Predictions of a model fitted to DFT for possibly hypothetical materials:

Compound  Theory  ΔΦ (film relative to the substrate) [eV]
P63/m Nb3S4(10-10) on I41md NbP(001)  ML-r²SCAN+rVV10  -0.30